Rough figures, taken from calculations and perturbed at random

Q: What does approximate HSE06 give for a pair made of substitutional Se and substitutional N in silicon-I?
A: The E_b ((N_Si–Se_Si)[+] formed from N_Si[0] + Se_Si[+], energy released on pairing) is 2.21 eV.

Task: estimate the approximate HSE06 result for a pair made of an interstitial H atom and substitutional Mg in C (carbon) (space group Fd-3m, no. 227).
Answer: E_b ((Mg_C–H_i)[-] formed from Mg_C[-] + H_i[0], energy released on pairing) 3.52 eV

Task: estimate the approximate HSE06 result for Sc on Ga's site next to Sc on Ga's site in wurtzite GaN (space group P63mc).
Answer: E_b (neutral pair from neutral constituents, energy released on pairing) -0.04 eV

Task: estimate the approximate HSE06 result for a pair made of F substituting for C and B substituting for Si in 4H-silicon carbide.
Answer: E_b (p-type limit, E_F = E_v, energy released on pairing) 2.77 eV

Q: What does approximate HSE06 give for a pair made of an interstitial Cu atom and Sr substituting for Hf in m-hafnium oxide (remark: the host may rearrange around Sr_Hf(0))?
A: The E_b ((Sr_Hf–Cu_i)[2+] formed from Sr_Hf[0] + Cu_i[2+], energy released on pairing) is 0.42 eV.

Task: estimate the approximate HSE06 result for a pair made of a vacancy on the O sublattice and N substituting for O in rhombohedral lanthanum aluminate (space group R-3c, no. 167) (remark: N_O–v_O(+6) may not be converged).
Answer: E_b ((N_O–V_O)[6+] formed from N_O[4+] + V_O[2+], energy released on pairing) -0.57 eV